Properties predicted by machine learning for known or invented materials (not calculations)

ML-DFT-r2SCAN predicts that CaY₄Cu₆S₁₀ (P1̄, no. 2) has a CB1–CB2 separation of 0.1 eV.

ML-DFT-r2SCAN predicts that LiTlPdS₂O₇ (P1̄, no. 2) has a CB1–CB2 separation of 2.0 eV.